Estimates for ideal, clean interfaces

trigonal CaZn2As2(10-11) covered by CuAu-type NbIr(101); surrogate r²SCAN+rVV10 (remark: this method failed a lab check: work of separation); work of separation per unit area: 1.81 J/m2
Cr(110) on Si-ended La2SiO5(010) (X1 oxyorthosilicate structure); surrogate r²SCAN+rVV10 (remark: this method failed a lab check: a work of adhesion's change between two substrates); interface separation energy: 1.16 J/m2
I4/mcm CoSn2(110) on Pm-3m ThTe(100); surrogate r²SCAN+rVV10; work of separation per unit area: 3.36 J/m2
yellow TlI(111) covered by rhombohedral Ni3Se2(10-11); surrogate r²SCAN+rVV10 (remark: this method failed a lab check: work of separation); work of separation per unit area: 0.48 J/m2
hexagonal ZnO(0001)B covered by hexagonal YCu5(10-10); surrogate r²SCAN+rVV10 (remark: this method failed a lab check: work of separation); work of separation per unit area: 2.9 J/m2
monoclinic In2Ge2O7(010) covered by cubic ZrRu(100); surrogate r²SCAN+rVV10 (remark: this method failed a lab check: work of separation); work of separation per unit area: 3.13 J/m2
cubic ScPd3(110) covered by orthorhombic perovskite SrNbO3(100); surrogate r²SCAN+rVV10; work of separation per unit area: 2.82 J/m2
full-Heusler Co2FeAl(111) covered by cubic Ti2C(111); surrogate r²SCAN+rVV10; work of separation per unit area: 4.71 J/m2
cubic SrZrO3(110) covered by orthorhombic Zn2SnO4(001) [spinel (100)]; surrogate r²SCAN+rVV10; work of separation per unit area: 1.65 J/m2
cubic MgPd(111) covered by orthorhombic Ta5B6(010); surrogate r²SCAN+rVV10; work of separation per unit area: 3.78 J/m2
P-4m2 HgCdTe2(100) [zincblende (110)] on Pm-3m PbTiO3(100); surrogate r²SCAN+rVV10; work of separation per unit area: 0.37 J/m2
cubic CsPbF3(110) covered by bcc Cs(110); surrogate r²SCAN+rVV10 (remark: this method failed a lab check: work of separation); work of separation per unit area: 0.27 J/m2